Estimated by a model fitted to DFT

hexagonal GaN, Si on Ga's site next to Zr on Ga's site by ML-predicted HSE06 → binding energy, neutral complex from neutral partners -0.38 eV
baddeleyite-type HfO2, Ta at a site normally held by Hf and Fe at an interstitial site side by side by ML-HSE06 → energy gain upon Ta_Hf(+1) + Fe_i(+3) → Ta_Hf–Fe_i(+4) -0.62 eV